Within ML-r2SCAN+U, LaY15Mo16O48 (Cm) is found to have an effective mass of a hole (m*h) of 8.0 m₀.

Al3Si2Au2F23 (Cc) was studied in ML-r2SCAN, where its effective mass of a hole (m*h) equals 26.0 m₀.

FrK2PdF5 (P4/mbm, #127) was studied in ML-r2SCAN, where its effective mass of a hole (m*h) equals 31.2 m₀.

Within ML-HSE06 with spin-orbit coupling where it matters, averaged at 300 K, over all directions, KNaCaSn (F-43m) (carriers: holes) is found to have an avg. mh* at the HSE06 level of 0.98 m₀.

Sc2Si3Sn2As6Se27 (Pm, #6) was studied in ML-r2SCAN+rVV10, where its effective mass of a hole (m*h) equals 2.18 m₀.

Rb2K2OsSe4 (C2/m, #12) was studied in ML-r2SCAN, where its effective mass of a hole (m*h) equals 5.0 m₀.

Sr3Zn2O6 (R-3c) was studied in ML-r2SCAN+U, where its effective mass of a hole (m*h) equals 3.4 m₀.

Within ML-r2SCAN+rVV10, C13H14Br2 (P-1, #2) is found to have an effective mass of a hole (m*h) of 6.1 m₀.

Within ML-r2SCAN+U, Gd2PuO6 (Fdd2, #43) is found to have an effective mass of a hole (m*h) of 5.0 m₀.

Within ML-r2SCAN+rVV10, Cs2HgS (Fm-3m, #225) is found to have an effective mass of a hole (m*h) of 1.19 m₀.

Pb8Zr7MoO24 (C2/m, #12) was studied in ML-r2SCAN, where its effective mass of a hole (m*h) equals 7.5 m₀.

Within ML-r2SCAN+rVV10, Sr3SnS4 (Pmm2) is found to have an effective mass of a hole (m*h) of 0.279 m₀.

CsPt2S3 (R-3m, #166) was studied in ML-r2SCAN, where its effective mass of a hole (m*h) equals 2.33 m₀.

Within ML-r2SCAN, BiPO4 (P31m) is found to have an effective mass of a hole (m*h) of 1.61 m₀.

Sr2MgSnS5 (Cmc21, #36) was studied in ML-r2SCAN+rVV10, where its effective mass of a hole (m*h) equals 1.60 m₀.

Nb5AlFe2P6O32 (Pna21, #33) was studied in ML-r2SCAN+U, where its effective mass of a hole (m*h) equals 15.8 m₀.

CuZnF4 (C2/c, #15) was studied in ML-r2SCAN, where its effective mass of a hole (m*h) equals 13.6 m₀.

Within ML-r2SCAN+rVV10, Cs2Na3I5 (C2/m) is found to have an effective mass of a hole (m*h) of 2.15 m₀.

Lu3CuO5 (R-3, #148) was studied in ML-r2SCAN, where its effective mass of a hole (m*h) equals 4.9 m₀.

Within ML-r2SCAN+rVV10, Cu(HSO3)2·2H2O (P21/c, #14) is found to have an effective mass of a hole (m*h) of 12.5 m₀.

Within ML-r2SCAN, SrCu2Te2 (Pnma, #62) is found to have an effective mass of a hole (m*h) of 0.44 m₀.

Rb6Ca2MgMn3H18 (P21, #4) was studied in ML-r2SCAN, where its effective mass of a hole (m*h) equals 23.6 m₀.

In2SnBr6 (Pbcn) was studied in ML-r2SCAN+U+rVV10, where its effective mass of a hole (m*h) equals 2.27 m₀.

Rb2TlIBr4 (C2/m) was studied in ML-r2SCAN+rVV10, where its effective mass of a hole (m*h) equals 1.75 m₀.